Properties predicted by machine learning for possibly hypothetical materials

Task: estimate the ML-r2SCAN with hybrid band edges result for amorphous Ba0.6Hf0.4O1.4 on Ge7Sn (remark: a learned potential made the glass; this method failed a lab check).
Answer: electron injection barrier 2.78 eV

Q: What does ML-r2SCAN with hybrid band edges give for amorphous BeZrO3 on 4H-SiC (remark: a learned potential made the glass; this method failed a lab check)?
A: The electron injection barrier is 0.76 eV.

Q: What does ML-r2SCAN with hybrid band edges give for GaN covered by amorphous In$_{0.7}$Sc$_{0.3}$O$_{1.5}$ (remark: a learned potential made the glass; this method failed a lab check)?
A: The electron injection barrier is -0.93 eV.

Q: What does ML-r2SCAN with hybrid band edges give for monolayer MoSe$_{2}$ covered by amorphous AlNdO$_{3}$ (remark: a learned potential made the glass; this method failed a lab check; 4f levels left out)?
A: The electron injection barrier is 2.83 eV.

Q: What does ML-r2SCAN with hybrid band edges give for InGaAs$_{2}$ covered by amorphous Y$_{2}$O$_{3}$ (remark: a learned potential made the glass; this method failed a lab check)?
A: The electron injection barrier is 2.47 eV.

Task: estimate the ML-r2SCAN with hybrid band edges result for GaN covered by amorphous Lu$_{0.7}$Sc$_{0.3}$O$_{1.5}$ (remark: a learned potential made the glass; this method failed a lab check).
Answer: electron injection barrier 1.48 eV

Task: estimate the ML-r2SCAN with hybrid band edges result for 4H-SiC covered by amorphous La$_{2}$Zr$_{2}$O$_{7}$ (remark: a learned potential made the glass; this method failed a lab check).
Answer: electron injection barrier 0.32 eV

Q: What does ML-r2SCAN with hybrid band edges give for AlGaAs$_{2}$ covered by amorphous LuPrO$_{3}$ (remark: a learned potential made the glass; this method failed a lab check; 4f levels left out)?
A: The electron injection barrier is 1.20 eV.

Q: What does ML-r2SCAN with hybrid band edges give for amorphous DyNbO4 on InAlAs2 (remark: a learned potential made the glass; this method failed a lab check; 4f levels left out)?
A: The electron injection barrier is 0.93 eV.

Q: What does ML-r2SCAN with hybrid band edges give for 4H-SiC covered by amorphous Si$_{0.7}$Ta$_{0.3}$O$_{2.15}$ (remark: a learned potential made the glass; this method failed a lab check)?
A: The electron injection barrier is 1.53 eV.

Task: estimate the ML-r2SCAN with hybrid band edges result for Si covered by amorphous La$_{0.7}$Y$_{0.3}$O$_{1.5}$ (remark: a learned potential made the glass; this method failed a lab check).
Answer: electron injection barrier 1.75 eV

Q: What does ML-r2SCAN with hybrid band edges give for Si covered by amorphous B$_{0.6}$Ga$_{0.4}$O$_{1.5}$ (remark: a learned potential made the glass; this method failed a lab check)?
A: The electron injection barrier is 1.29 eV.

Q: What does ML-r2SCAN with hybrid band edges give for monolayer WSe$_{2}$ covered by amorphous HfO$_{2}$ (remark: a learned potential made the glass; this method failed a lab check)?
A: The electron injection barrier is 1.53 eV.

Q: What does ML-r2SCAN with hybrid band edges give for 3C-SiC covered by amorphous Tb$_{0.9}$Ta$_{0.1}$O$_{1.37}$N$_{0.15}$ (remark: a learned potential made the glass; this method failed a lab check; 4f levels left out)?
A: The electron injection barrier is 2.38 eV.

Q: What does ML-r2SCAN with hybrid band edges give for amorphous ErN0.27O1.09 in contact with 4H-SiC (remark: a learned potential made the glass; this method failed a lab check; 4f levels left out)?
A: The electron injection barrier is -0.25 eV.

Q: What does ML-r2SCAN with hybrid band edges give for amorphous Mo0.8Sc0.2O1.9 on GaN (remark: a learned potential made the glass; this method failed a lab check)?
A: The electron injection barrier is 0.81 eV.

Task: estimate the ML-r2SCAN with hybrid band edges result for monolayer MoTe$_{2}$ covered by amorphous Sm$_{0.8}$Si$_{0.2}$O$_{1.37}$N$_{0.15}$ (remark: a learned potential made the glass; this method failed a lab check; 4f levels left out).
Answer: electron injection barrier 2.67 eV

Task: estimate the ML-r2SCAN with hybrid band edges result for Si covered by amorphous Zr$_{0.6}$Zn$_{0.4}$O$_{1.6}$ (remark: a learned potential made the glass; this method failed a lab check).
Answer: electron injection barrier 1.02 eV

Q: What does ML-r2SCAN with hybrid band edges give for Si covered by amorphous Sm$_{0.6}$Be$_{0.4}$O$_{1.3}$ (remark: a learned potential made the glass; this method failed a lab check; 4f levels left out)?
A: The electron injection barrier is 2.00 eV.

Task: estimate the ML-r2SCAN with hybrid band edges result for 4H-SiC covered by amorphous Pr$_{0.6}$Al$_{0.4}$O$_{1.5}$ (remark: a learned potential made the glass; this method failed a lab check; 4f levels left out).
Answer: electron injection barrier 0.58 eV

Q: What does ML-r2SCAN with hybrid band edges give for monolayer MoSe$_{2}$ covered by amorphous Si$_{2}$Ta$_{2}$O$_{9}$ (remark: a learned potential made the glass; this method failed a lab check)?
A: The electron injection barrier is 0.94 eV.

Task: estimate the ML-r2SCAN with hybrid band edges result for 4H-SiC covered by amorphous Ge$_{0.7}$Al$_{0.3}$O$_{0.74}$N$_{0.74}$ (remark: a learned potential made the glass; this method failed a lab check).
Answer: electron injection barrier -0.19 eV

Q: What does ML-r2SCAN with hybrid band edges give for amorphous PScO4 on 4H-SiC (remark: a learned potential made the glass; this method failed a lab check)?
A: The electron injection barrier is 2.59 eV.

Q: What does ML-r2SCAN with hybrid band edges give for amorphous Mg0.6Al0.4O1.2 on Ge7Sn (remark: a learned potential made the glass; this method failed a lab check)?
A: The electron injection barrier is 2.98 eV.